Machine-learning estimates for materials that may not exist.

Cr$_{3}$Ti–a-Al$_{2}$O$_{3}$ interface by ML-r2SCAN meta-GGA (remark: a learned potential made the glass) -> unrelaxed work of separation 3.02 J/m²
Sc on β-Ga2O3(001) by ML-r2SCAN meta-GGA -> interface energy -6.56 J/m²
Al$_{3}$As$_{4}$Ga(102) (I$\bar{4}$2m, No. 121) by ML-r2SCAN+rVV10 -> surface energy 0.94 J/m²
AlSi23C23N (Pm) by ML-r2SCAN meta-GGA -> predicted band gap 2.36 eV
Ag$_{23}$Sc$_{6}$ (Fm$\bar{3}$m, No. 225) by ML-r2SCAN+rVV10 -> bulk modulus 101 GPa
Ti(10$\bar{1}$0)/1L-PtS$_{2}$ junction by ML-r2SCAN+rVV10 with HSE06 band edges (remark: this method failed a lab check) -> electron barrier 2.02 eV
amorphous Al58Ta24Sr18 oxynitride with 25% N by ML-HSE06 hybrid DFT (remark: a learned potential made the glass) -> predicted gap with tail states 3.97 eV
MoNiO$_{3}$(001) (Pnma, No. 62) by ML-r2SCAN meta-GGA -> ionization potential 4.94 eV
non-crystalline silicon aluminum scandium oxynitride (Al/(Si+Al+Sc) = 0.25, Sc/(Si+Al+Sc) = 0.19, N/(N+O) = 0.23) by an ML model of a learned potential -> density 2.83 g/cm³
Na$_{0.5}$K$_{0.5}$TaO$_{3}$/Y$_{0.5}$Bi$_{0.5}$Ga$_{0.75}$Lu$_{0.25}$O$_{3}$ (substrate: AgTaO$_{3}$(001)) by an ML model of a dielectric-dependent hybrid + SOC (remark: this method failed a lab check) -> electron barrier from the first layer into the second 1.33 eV
Sc3Se (Pm-3m), (211) surface by ML-r2SCAN meta-GGA -> surface energy 1.02 J/m²
O$_{4}$PdSe (C2/c, No. 15), O-site F by ML-DD-RSH-CAM (remark: further charges may be stable) -> transition level above valence band (0/-1) 2.47 eV
P8H4F3N (P21/c), O on F's site by ML-r2SCAN+rVV10 with HSE06 band edges (remark: further charges may be stable) -> transition level above valence band (+1/0) 0.51 eV
amorphous S45La42Mg13 oxynitride with 8% N by ML-r2SCAN meta-GGA (remark: a learned potential made the glass) -> predicted gap with tail states 3.69 eV
NiO$_{8}$OsSc$_{2}$ (R3m, No. 160) by ML-HSE06 hybrid DFT -> predicted band gap 0.85 eV
In0.5Ga0.5Sb/Al0.5625In0.4375Sb on GaSb(001) by ML-HSE06 + SOC (remark: this method failed a lab check) -> electron barrier from the first layer into the second 0.52 eV
Mg2Sc2Ge4O13 (P21/m) by ML-r2SCAN meta-GGA -> bulk modulus 108 GPa
GaNaSSe (I2$_{1}$2$_{1}$2$_{1}$, No. 24) by ML-r2SCAN+rVV10 -> mean electron effective mass 0.268 electron masses
Ga$_{2}$Ge$_{7}$ (R$\bar{3}$m, No. 166) by ML-r2SCAN meta-GGA -> shear modulus 47.9 GPa
crystalline W$_{3}$OsN$_{4}$–a-Al$_{2}$O$_{3}$ interface, with 4.5 O/nm² at the interface by ML-r2SCAN meta-GGA (remark: a learned potential made the glass; this method failed a lab check) -> effective work function 5.16 eV
HTeY (P6$_{3}$/mmc, No. 194) by ML-r2SCAN meta-GGA -> shear modulus 53 GPa
MnNi$_{3}$P$_{2}$SbSr$_{2}$ (Pm, No. 6) by ML-r2SCAN meta-GGA -> bulk modulus 79 GPa
Ba2Y12Bi3Sb (P-42m) by ML-r2SCAN+rVV10 -> plasma frequency 1.54 eV
Ga$_{2}$MgOS$_{3}$ (P1, No. 1) by ML-HSE06 hybrid DFT -> electronic permittivity 4.37